About these data: all values are estimated by a machine-learned model of the named method and are neither calculated nor measured. Some random noise has been added.

At the ML-predicted HSE level, the association energy (neutral defects, positive = bound) for Se on Ge's site next to interstitial F in zinc-blende SiGe (F-43m, an ordered alloy) is 1.8 eV.
[ML-predicted HSE] The binding energy (positive if they attract) (between neutral defects) for Br on the Ge site paired with Cd on the Ge site in zinc-blende SiGe (modeled as an ordered alloy) is 1.5 eV.
Within ML-predicted HSE, the complex binding energy (energy cost of separating the pair) for neutral defects for Li on the Si site paired with an interstitial Ni atom in zinc-blende SiGe (alloy with ordered site occupancy) comes to 1.76 eV.
For the vacancy-centred MgIn3V cluster in diamond cubic silicon (No. 227) (remark: all defects neutral), ML-predicted HSE gives the overall binding energy as 6.8 eV.
Evaluating the E_bind (energy cost of separating the pair) for neutral pair from neutral constituents for Ag at a substitutional site neighboring Li at a substitutional site in diamond cubic Si with ML-predicted HSE gives about 2.0 eV.
For a system consisting of Fe on Si's site next to Sb on Si's site in zinc-blende SiGe (F-43m, an ordered alloy), the ML-predicted HSE pairing energy (isolated defects minus complex) for neutral pair from neutral constituents is 1.3 eV.
Our ML-predicted HSE estimate of the E_bind for neutral defects (positive means attraction) for the F–Br complex (F(i)–Br(Ge)) in zinc blende SiGe (ordered alloy structure) is about 2.31 eV.
If you need the cluster binding energy (isolated neutral vacancy and dopants minus the neutral cluster) for the vacancy-centred GaZnV cluster in diamond-cubic Ge (Fd-3m), ML-predicted HSE gives 1.5 eV.
Question: For the complex formed by a Re-for-Ge substitution and an Y-for-Si substitution in zinc-blende SiGe (modeled as an ordered alloy), what is the E_bind (neutral pair from neutral constituents, > 0 is attractive) in ML-predicted HSE? Answer: about 1.4 eV.
The ML-predicted HSE functional places the E_bind for neutral defects (energy released on pairing) for interstitial C next to interstitial vanadium in diamond-cubic Ge (Fd-3m) at 2.4 eV.
Entry for the (S(Ge)–Cd(Ge)) defect complex in diamond-cubic Ge: ML-predicted HSE pairing energy (energy cost of separating the pair) for neutral defects = 2.19 eV.
Next is a nearest-neighbor Hf_i–Hf_i pair in Si, where ML-predicted HSE puts the binding energy (positive if they attract) (between neutral defects) at about 1.54 eV.
Result for a cluster of two C and two N substituted next to a vacancy in α-Ge (remark: all defects neutral), ML-predicted HSE level, overall binding energy: 3.87 eV.
For a vacancy of Si next to Ni on Si's site in zinc-blende SiGe (F-43m, an ordered alloy), we find the ML-predicted HSE association energy (neutral defects, positive = bound) to be 0.6 eV.
We report the ML-predicted HSE binding energy (positive if they attract) (between neutral defects) for the N-F pair (N$_\text{Si}$–F$_\text{i}$) in zinc-blende SiGe (F$\bar{4}$3m, an ordered alloy) as 2.2 eV.
The ML-predicted HSE data give the sequential binding energy (energy with which the preformed neutral cluster holds one further neutral interstitial) for the complex formed when a single Zn interstitial joins a vacancy whose nearest neighbours include three B in diamond cubic Si (Fd-3m) as 4.29 eV.
In the case of a defect pair of a Mg substitutional and B in an interstitial position in Si-I, the binding energy for neutral pair from neutral constituents (positive if bound) from ML-predicted HSE is 3.9 eV.
